Estimated by a model fitted to DFT

w-AlN, (As_N + Zn_Al) complex
functional: estimated HSE06 hybrid DFT
binding energy (positive if they attract) (As_N(+1) + Zn_Al(0) → As_N–Zn_Al(+1)): 1.8 eV

wurtzite GaN (P63mc), Ge on Ga's site next to Mn on Ga's site
functional: surrogate HSE06 hybrid DFT
binding energy (positive if they attract) (Ge_Ga(+1) + Mn_Ga(0) → Ge_Ga–Mn_Ga(+1)): 0.09 eV

NiSi2 (#225), vacancy-mediated Ag diffusion on the Ni sublattice, fluorite-type
functional: surrogate r2SCAN meta-GGA
migration barrier: 3.39 eV

h-BN, (W_B + Be_i) complex
functional: ML-estimated HSE06 hybrid DFT
binding energy (positive if they attract) (W_B(+2) + Be_i(+2) → W_B–Be_i(+4)): -2.1 eV

diamond cubic Si (#227), (Ag_Si + Li_i) complex
functional: surrogate HSE06 hybrid DFT
binding energy (positive if they attract) (Ag_Si(0) + Li_i(+1) → Ag_Si–Li_i(+1)): 0.42 eV

ZrO2 (P42/nmc), C migration by the vacancy mechanism, tetragonal, on O's site, paired with a vacancy of O, charge +2
functional: estimated r2SCAN meta-GGA
migration barrier: 1.38 eV

GaSb (F-43m), W migration by the interstitial mechanism, zinc-blende, charge +1
functional: ML-estimated r2SCAN meta-GGA
migration barrier: 0.96 eV

4H-SiC, complex formed by a Ga substitutional on Si and a vanadium substitutional on Si
functional: surrogate HSE06 hybrid DFT
binding energy (positive if they attract) (Ga_Si(-1) + vanadium_Si(-1) → Ga_Si–vanadium_Si(-2)): -0.48 eV

tetragonal SrTiO3 (I4/mcm), K on Ti's site next to Si on Ti's site
functional: ML-estimated HSE06 hybrid DFT
remark: shallow levels aren't counted
transition level below conduction band (+1/-1): 2.49 eV

hexagonal La2O3 (P-3m1), Li on La's site next to Sr on La's site
functional: surrogate HSE06 hybrid DFT
remark: shallow levels aren't counted
transition level above valence band (-1/-3): 1.52 eV

zinc-blende GaAs (#216), (Na_Ga + H_i) complex
functional: ML-predicted HSE06 hybrid DFT
remark: shallow levels aren't counted
transition level below conduction band (0/-1): 1.28 eV

baddeleyite-type HfO2, (Fe_Hf + Y_Hf) complex
functional: ML-estimated HSE06 hybrid DFT
remark: shallow levels aren't counted
transition level below conduction band (+1/0): 5.2 eV

2H-MoS2, (Re_Mo + Li_i) complex
functional: ML-HSE06 hybrid DFT
remark: shallow levels aren't counted
transition level above valence band (+1/0): 1.38 eV

bixbyite In2O3 (#206), (Na_In + Zn_In) complex
functional: estimated HSE06 hybrid DFT
binding energy (positive if they attract) (Na_In(-1) + Zn_In(-1) → Na_In–Zn_In(-2)): 0.26 eV

zinc-blende InP (F-43m), Si on In's site next to interstitial N
functional: estimated HSE06 hybrid DFT
remark: shallow levels aren't counted
transition level above valence band (+2/+1): 0.1 eV

C (#227), (As_C + N_i) complex
functional: ML-estimated HSE06 hybrid DFT
binding energy (positive if they attract) (As_C(+1) + N_i(-1) → As_C–N_i(0)): 1.54 eV